Estimates, from a fitted model

Columns: ML-estimated energy gap [electronvolts]; ML-estimated formation enthalpy per atom [eV/at.]; ML-estimated thermal conductivity [W/(m K)]; ML-estimated Debye temperature Θ_D [kelvins]; ML-estimated polycrystalline bulk modulus [GPa]
Ca$_{3.38}$Sm$_{0.62}$Bi$_3$: 0.24, -1.01, 1.00, 190, 40.6
Rb$_3$Nb$_9$Te$_4$O$_{32}$: 3.34, -2.37, 1.47, 342, 73
CaB$_2$Co$_2$P$_4$: 0.68, -0.62, 9.9, 529, 119
K$_2$Se$_{0.02}$S$_{0.98}$O$_4$ [No. 164]: 7.31, -2.11, 1.31, 328, 30.3
Rb$_2$SnAs$_2$Se$_6$: 1.47, -0.62, 0.67, 160, 19.8
Hg$_{0.89}$Cd$_{0.11}$Te: 0.15, -0.20, 0.90, 138, 43.5
SnBa$_2$Te$_2$As$_4$Se$_7$: 1.11, -0.70, 0.432, 175, 26.9
Cd$_{0.4}$Sr$_{0.6}$SF$_{0.06}$: 2.98, -1.80, 1.00, 273, 55
KNaEr2Se4: 3.06, -1.93, 2.31, 237, 42.0
BiMnB$_2$AsO$_4$: 2.16, -1.77, 2.56, 295, 63
HgSc2S4: 1.68, -1.62, 2.05, 255, 83
GeHg0.9Se4SrZn0.1: 2.32, -0.90, 0.56, 186, 36.2
K$_{2.85}$Na$_{0.15}$FeO$_4$: 1.09, -1.61, 1.63, 289, 36.4
Zn$_6$Cl$_2$O$_5$: 3.65, -1.71, 5.0, 317, 77
BiSAuBr$_2$: 1.63, -0.44, 0.492, 127, 28.2
CsSbSn$_2$S$_6$: 2.22, -0.65, 0.75, 193, 21.0